BiAgNb2O7 (P4); ML-r2SCAN meta-GGA; high-frequency relative permittivity 5.94
amorphous Bi36Ge17S34Se13; ML-r²SCAN+rVV10 (remark: a learned potential made the glass); mass per unit volume 5.43 g/cc
La8O8Te3S (P4/mmm), at T = 300 K; ML-r2SCAN meta-GGA; isotope-pure lattice thermal conductivity (LTC) 5.1 W/(m·K)
monolayer SnS2 on NbC(100); ML-r²SCAN+rVV10; work of separation without relaxation 1.09 J m⁻²
CrNi3Rh2 (C2/m), (20-3) slab; ML-RPBE; E_ads of CH3 (RPBE) 0.51 eV
TbTa3B8 (P6/mmm); ML-r2SCAN meta-GGA; shear modulus 223 GPa
Ca2CrTaO6 (P21/m); ML-r²SCAN+U; effective mass of holes 6.2 m0
LuAlMoO6 (Pna21); ML-r²SCAN+U; effective mass of holes 5.4 m0
I4/mcm TiSb2(101) on C2/m Al2O3(100); ML-r²SCAN+rVV10 with HSE06 band edges (remark: this method failed a lab check); n-type SBH 2.63 eV
BaHfWO6 (P312), Hf_W, defect formation energy minimized over growth conditions; ML-r²SCAN with HSE06 band edges (remark: further charges may be stable); defect formation enthalpy with the Fermi energy at midgap 1.26 eV
Ta2C–GaAs(001) interface; ML-r2SCAN meta-GGA; energy per unit interface area 1.24 J m⁻²
Fe(110)/1L α-In2Se3 (tetrahedral In down); ML-r²SCAN+rVV10; work of separation without relaxation 3.77 J m⁻²